Surrogate-model predictions

Compound, Symmetry, System, Functional, Result
wurtzite AlN, P63mc, Si on Al's site next to Sn on Al's site, surrogate HSE06, "pair binding energy (neutral pair from neutral constituents, positive if bound) 2.07 eV"
GaN, -, complex formed by Y at the Ga position and Be at the Ga position (YGa–BeGa), surrogate HSE06, "pair binding energy ((Be_Ga-Y_Ga)× formed from Be_Ga× + Y_Ga×, positive if bound) 0.36 eV"
CuAu-I ordered InGaAs2, P-4m2, "Sc on In's site next to Zn on In's site, an ordered alloy", ML-predicted HSE06, "pair binding energy (neutral pair from neutral constituents, positive if bound) -0.03 eV"
C, "Fd-3m, #227", complex formed by N at an interstitial site and N at a substitutional site (N_i–N_C), ML-estimated HSE06, "pair binding energy ((N_C-N_i)′ formed from N_C× + N_i′, positive if bound) 2.66 eV"
monoclinic HfO2, -, complex formed by an O interstitial and Cu at an interstitial site (O_i–Cu_i), surrogate HSE06, "pair binding energy ((Cu_i-O_i)′ formed from Cu_i• + O_i′′, positive if bound) 0.92 eV"
corundum (Al2O3), -, complex formed by Fe at an interstitial site and F at an interstitial site (Fe_i–F_i), surrogate HSE06, "pair binding energy ((F_i-Fe_i)× formed from F_i′ + Fe_i•, positive if bound) 0.82 eV"
tetragonal O3SrTi, -, complex formed by Cl at an interstitial site and C at an interstitial site (Cl_i–C_i), estimated HSE06, "pair binding energy ((C_i-Cl_i)••••• formed from C_i•••• + Cl_i•, positive if bound) 0.16 eV"
4H-CSi, "P63mc, #186", complex formed by Sc at the Si position and I at the C position (ScSi–IC), estimated HSE06, "pair binding energy ((I_C-Sc_Si)′ formed from I_C× + Sc_Si′, positive if bound) 0.86 eV"